Estimates for ideal, clean interfaces

ML-predicted r²SCAN+rVV10 gives the Ag2F(10-10) [P-3m1]/Hf5Al3N(10-10) [P63/mcm] interface a separation work of 3.17 J m-2.
ML-predicted r²SCAN+rVV10 gives the Ti3B4(001) [Immm]/Hf(10-10) [P63/mmc] interface a separation work of 3.58 J m-2.
ML-predicted r²SCAN+rVV10 predicts that the Cr(110) [Im-3m]/IrF3(10-14) [R-3c] interface (remark: this method failed a lab check: work of separation) has a separation work of 4.69 J m-2.
ML-predicted r²SCAN+rVV10 predicts that Fm-3m HoS(100) on Pmc21 InGaN2(010) [wurtzite (10-10)] (remark: this method failed a lab check: work of separation) has a separation work of 1.87 J m-2.
ML-predicted r²SCAN+rVV10 predicts that the ScPtSb(110) [F-43m]/RbCaF3(110) [Pm-3m] interface has a separation work of 1.31 J m-2.
ML-predicted r²SCAN+rVV10 gives the Hf5Al3N(0001) [P63/mcm]/Sr2NI(0001) [R-3m] interface (remark: this method failed a lab check: work of separation) a separation work of 0.61 J m-2.
ML-predicted r²SCAN+rVV10 predicts that the FeCo(110) [Pm-3m]/K2MgH4(001) [I4/mmm] interface (remark: this method failed a lab check: work of separation) has a separation work of 0.44 J m-2.
ML-predicted r²SCAN+rVV10 gives the K(110) [Im-3m]/ZrB12(110) [Fm-3m] interface a separation work of 1.48 J m-2.
ML-predicted r²SCAN+rVV10 gives R-3m Ge4As2Te7(0001) on Immm Rb2PtS2(011) a separation work of 0.31 J m-2.
ML-predicted r²SCAN+rVV10 predicts that Ce(111) on Mo2C(110) (ζ-Fe2N structure) (remark: this method has passed no lab check, and failed one on pairs that react) has an ideal work of separation (W_sep) of 3.99 J m-2.
ML-predicted r²SCAN+rVV10 gives the YGa2(10-11) [P6/mmm]/MnO2(110) [P42/mnm] interface (remark: this method failed a lab check: work of separation) a separation work of 2.54 J m-2.
ML-predicted r²SCAN+rVV10 gives the Pt(110) [Fm-3m]/Ta5B6(010) [Cmmm] interface a separation work of 5.4 J m-2.
ML-predicted r²SCAN+rVV10 gives the Fe(100) [Im-3m]/Mg2V2O7(001) [P-1] interface (remark: this method failed a lab check: work of separation) a separation work of 1.44 J m-2.
ML-predicted r²SCAN+rVV10 gives the NdMg2(111) [Fd-3m]/PtTe2(0001) [P-3m1] interface a separation work of 1.84 J m-2.
ML-predicted r²SCAN+rVV10 gives the GeTe(11-20) [R3m]/Cu2ZnGeSe4(101) [I-42m] interface a separation work of 0.57 J m-2.
ML-predicted r²SCAN+rVV10 predicts that the Mo5Si3(101) [I4/mcm]/Cu2SnTe3(121) [Imm2] interface has a separation work of 2.75 J m-2.